Machine-learning estimates, not calculations

Fm-3m Ni(100) on Pnma TiB(001) / ML-r2SCAN+rVV10 / work of separation (WoS): 4.34 J m⁻²
BN(110) (F-43m) deposited on CuGaTe₂(110) (I-42d) / ML-r2SCAN+rVV10 / work of separation (WoS): 0.28 J m⁻²
FeNi₃(110) (Pm-3m) deposited on SnTe(110) (Fm-3m) / ML-r2SCAN+rVV10 (remark: this method failed a lab check: work of separation) / work of separation (WoS): 2.26 J m⁻²
Ca(110) (Fm-3m) deposited on Co₂B(110) (I4/mcm) / ML-r2SCAN+rVV10 / work of separation (WoS): 3.35 J m⁻²
MoC(10-10) (P-6m2) deposited on AgLaOS(001) (P4/nmm) / ML-r2SCAN+rVV10 (remark: this method failed a lab check: work of separation) / work of separation (WoS): 1.9 J m⁻²
Ta₂N(10-10) (P-31m) deposited on V₂Se₉(110) (C2/c) / ML-r2SCAN+rVV10 (remark: this method failed a lab check: work of separation) / work of separation (WoS): 2.91 J m⁻²
TaGe₂(0001) (P6₂22) deposited on C(0001) (P6₃/mmc) / ML-r2SCAN+rVV10 / work of separation (WoS): 0.74 J m⁻²
Pm-3m LuMg(110) on Fd-3m Ge(100) / ML-r2SCAN+rVV10 (remark: this method failed a lab check: work of separation) / work of separation (WoS): 2.42 J m⁻²
R32 Ni3S2(10-11) on Fd-3m LaPt2(110) / ML-r2SCAN+rVV10 / work of separation (WoS): 2.06 J m⁻²
AlB₂(0001) (P6/mmm) deposited on BeTe(111)B (F-43m) / ML-r2SCAN+rVV10 (remark: this method failed a lab check: work of separation) / work of separation (WoS): 0.83 J m⁻²
Ti₅Si₄(100) (P4₁2₁2) deposited on KYS₂(0001) (R-3m) / ML-r2SCAN+rVV10 (remark: this method failed a lab check: work of separation) / work of separation (WoS): 0.41 J m⁻²
Mo₂GaC(10-10) (P6₃/mmc) deposited on HoNiSb(110) (F-43m) / ML-r2SCAN+rVV10 (remark: this method failed a lab check: work of separation) / work of separation (WoS): 1.93 J m⁻²